To the reader: each result here is what a machine-learned model estimates the named functional would give, not a calculation or measurement. Some random noise has been added.

Here the relaxed work of separation (cost per unit area of detaching the film, with the impurity on the more favourable face) for Ti-ended 211 MAX-type Ti2AlC(0001) covered first with S at an areal density of 3.1 nm^-2 and then with Ag(111) (remark: not checked against measurements) is given by surrogate r2SCAN as 1.8 J/m2.
Result for the nearest-neighbour pair of Bi occupying one O site and the Pt_i defect in BeO (P63mc) (remark: all defects neutral), surrogate HSE06 level, pairwise binding energy: about 6.4 eV.
Within the surrogate r2SCAN approximation, the best-site segregation energy for interstitial Ni placed at the Hf2Cu-on-Si(110) interface (remark: an idealized interface) takes the value -1.53 eV.
As for a vacancy whose nearest neighbours include two S and one In in silicon, the total association energy (energy released when the vacancy and all dopants come together, all species neutral) with surrogate HSE06 comes out at about 7.1 eV.
Based on surrogate r2SCAN, the film-substrate work of separation (including relaxation, with the impurity remaining on the surface where it is more stable) for Sb(0001) on delafossite-type PdCoO2(01-12) with H at 2.5 atoms per nm² between them (remark: not checked against measurements) is estimated at 0.5 J/m2.
For an overlayer of Pt(111) on α-cristobalite-type SiO2(101) with S at a dose of 4.9e14 cm^-2 at the buried interface (remark: this method failed a lab check: a work of adhesion's change between two substrates), the surrogate r2SCAN+rVV10 relaxed work of separation (impurity left on the energetically preferred surface) is 0.2 J/m2.
